Surrogate-model predictions

1. monoclinic HfO2 in P21/c, P on O's site next to a vacancy of O: surrogate HSE06 (remark: shallow levels aren't counted) position of the -1/-2 level above the VBM 5.53 eV